crystal, method, remark, interfacial work of separation [J m⁻²]
Os (0001) on ScPO4 (100), ML-r²SCAN+rVV10, this method failed a lab check, 0.86
Au(111) on Nb2O5(110) (B-type pentoxide structure), ML-r²SCAN+rVV10, this method failed a lab check, 0.68
Co(0001) on Si-ended CoSi(111) (FeSi structure), ML-r²SCAN+rVV10, this method failed a lab check, 3.82
TiN (001) on Mo-terminated SrMoO3 (001), ML-r²SCAN+rVV10, this method failed a lab check, 2.29
Ag (001) on CaTiO3 (001), ML-r²SCAN+rVV10, this method failed a lab check, 0.75
Hf (0001) on rutile-structured GeO2 (110), ML-r²SCAN+rVV10, this method failed a lab check, 3.69
La (001) on W-terminated WC (0001), ML-r²SCAN+rVV10, this method failed a lab check, 2.75
V (110) on LaAlO3 (10−14), ML-r²SCAN+rVV10, this method failed a lab check, 2.37
La (111) on SnO2 (101), ML-r²SCAN+rVV10, this method failed a lab check, 4.15
Fe (110) on VC (001), ML-r²SCAN+rVV10, this method failed a lab check, 3.55
Ir(001) on IrSi(010) (MnP structure), ML-r²SCAN+rVV10, this method failed a lab check, 4.98
Ca (001) on Mo-terminated SrMoO3 (001), ML-r²SCAN+rVV10, this method failed a lab check, 2.35
Nb (110) on YAlO3 (010), ML-r²SCAN+rVV10, this method failed a lab check, 2.67
TiAl (101) on C-terminated WC (0001), ML-r²SCAN+rVV10, this method failed a lab check, 6.34
Pb (111) on Ti-terminated Ti3AlC2 (0001), ML-r²SCAN+rVV10, this method failed a lab check, 2.74
Y (0001) on Ta-terminated Ta2N (10−11), ML-r²SCAN+rVV10, this method failed a lab check, 3.53
CoAl(110) on Ru-ended RuSi(111) (caesium chloride structure), ML-r²SCAN+rVV10, this method failed a lab check, 3.46
Ni (111) on MoB2 (10−14), ML-r²SCAN+rVV10, this method failed a lab check, 4.02
CuPd (110) on RuB2 (110), ML-r²SCAN+rVV10, this method failed a lab check, 3.77
Pb(111) on LaGaO3(010) (orthorhombic perovskite structure), ML-r²SCAN+rVV10, this method failed a lab check, 1.42
Ru (0001) on ZrO2-terminated BaZrO3 (001), ML-r²SCAN+rVV10, this method failed a lab check, 1.43
TiN(001) on PtSi(011) (MnP structure), ML-r²SCAN+rVV10, this method failed a lab check, 1.62
Cu (111) on Ni2B (112), ML-r²SCAN+rVV10, this method failed a lab check, 3.63
Co (0001) on IrO2 (101), ML-r²SCAN+rVV10, this method failed a lab check, 3.14